These calculated values have been blurred a little, so none is exact.

Note on the PdTe2 (0001) (P-3m1)/RuAs2 (010) (Pnnm) interface (remark: this method failed a lab check: a barrier's change between two metals on one substrate): hole barrier with approximate r²SCAN+rVV10 with HSE06 band edges is about 1.10 eV.
If approximate r²SCAN is used for Si on the Hf site neighboring In on the Hf site in monoclinic hafnium dioxide (P2_1/c, No. 14), the resulting transition level above valence band (0/-1) is about 0.43 eV.
Applied to F migration by the vacancy mechanism in ZrSiO4 (I41/amd, zircon-type, on O's site, paired with a vacancy of O, charge +3) (remark: The r2SCAN search in 324 sites also met a path whose top is at only about 2.3 eV), approximate HSE06 gives the top of the highest hop in which the guest moves as about 2.94 eV.
The approximate r²SCAN functional places the free energy of segregation to grain boundaries for S solute in W at 750 K at -3.12 eV.
The transition level below conduction band (+1/0) obtained with approximate HSE06 for Si on the Ga site neighboring Li on the Zn site in indium gallium zinc oxide (InGaZnO4) (P2/m, No. 10, long-range-ordered alloy) is 2.15 eV.
The predicted binding energy (positive if they attract) (Sn_Hf(0) + Cu_i(+3) → Sn_Hf–Cu_i(+3)) for a Cu interstitial neighboring Sn on the Hf site in monoclinic hafnium dioxide (P2_1/c, No. 14), using approximate PBE0, is -0.01 eV.
At the approximate r²SCAN+rVV10 with HSE06 band edges level, the conduction offset (film less substrate) for Pn-3m SiC2N4(110) on Pnma Sb2S3(100) is about 1.2 eV.
The predicted top of the highest hop in which the guest moves for O-vacancy-assisted migration of O-site Cl in scandium(III) oxide (Sc2O3) (Ia-3, No. 206, bixbyite, q=+3), using approximate HSE06, is 2.4 eV.
Within approximate r²SCAN, the segregation energy (from the interior of Ge) for Bi in place of Ge or Si at the interface of Si0.5Ge0.5 on Ge(001) (1.55×10¹⁴ per cm²) (remark: the alloy is an ordered stand-in) comes to -0.07 eV.
Result for W-vacancy-assisted migration of W-site Al in wolfram (W), approximate r²SCAN level, activation energy of diffusion: 5.5 eV.
Based on approximate r²SCAN (VASP, relaxed, cells: 2), the shift of the electron barrier for the aluminum impurity occupying silicon site 1 in plane 3, surrounded by 4 Si, at an amorphous Ti0.50Si0.50 contact on silicon (sample 11) is estimated at about 0.1 eV.
Within approximate HSE06, the metastable transition level above valence band (+2/+1) for O on C's site next to P on C's site in 4H-SiC (P63mc) comes to 1.8 eV.
At the approximate r²SCAN level, the binding energy (positive if they attract) (Be_In(-1) + Be_In(-1) → Be_In–Be_In(-2)) for Be on the In site neighboring Be on the In site in indium(III) phosphide (InP) is -0.2 eV.
Note on Ag-vacancy-assisted migration of Ag-site Zr in elemental silver (Ag): vacancy formation energy with approximate r²SCAN is about 0.57 eV.
